Estimates from a network trained on simulations for real and hypothetical materials (not first-principles results):

ML-r²SCAN with HSE06 band edges gives Si on Al's site in La3MgAlSe7 [P63] (remark: further charges may be stable) a transition level above valence band (0/-1) of 2.14 eV.
ML-r²SCAN with HSE06 band edges predicts that Nb on Zr's site in BaZr(PO4)2 [P21] (remark: further charges may be stable) has a transition level above valence band (0/-1) of 4.86 eV.
ML-r²SCAN with HSE06 band edges predicts that Al on Si's site in Fe2CrSi [Fm-3m] (remark: further charges may be stable) has a transition level above valence band (0/-1) of 0.09 eV.
ML-HSE06 gives the Te_S defect in Fr6 S1 Te2 [P-62m] (remark: further charges may be stable) a transition level above valence band (0/-1) of 2.46 eV.
ML-DD-RSH-CAM gives the V_Ca defect in Ba1 Ca1 O12 Pt2 Sr6 [R-3c] (remark: further charges may be stable) a transition level above valence band (0/-1) of 1.28 eV.
ML-r²SCAN with HSE06 band edges gives the Fe_Cu defect in Cu1 Ge1 La3 Se7 [P6_3] (remark: further charges may be stable) a transition level above valence band (0/-1) of 2.04 eV.
ML-DD-RSH-CAM gives S vacancy in BaSrB4S8 [P21] (remark: further charges may be stable) a transition level above valence band (0/-1) of 3.57 eV.
ML-r²SCAN with HSE06 band edges gives the Ta_Nb defect in N3 Nb1 Sr2 [C2/c] (remark: further charges may be stable) a transition level above valence band (0/-1) of 3.33 eV.
ML-HSE06 gives the Cl_O defect in Cu2 O4 W1 [P-1] (remark: further charges may be stable) a transition level above valence band (0/-1) of 1.88 eV.
ML-r²SCAN with HSE06 band edges predicts that B vacancy in Sr6BiAl(BO3)6 [R-3] (remark: further charges may be stable) has a transition level above valence band (0/-1) of 1.91 eV.
ML-HSE06 predicts that the N_O defect in Ca3Zn3Te2O12 garnet (remark: further charges may be stable) has a transition level above valence band (0/-1) of 2.61 eV.
ML-r²SCAN with HSE06 band edges gives the Li_Sr defect in N2 Sr1 Ti1 [P4/nmm] (remark: further charges may be stable) a transition level above valence band (0/-1) of 0.00 eV.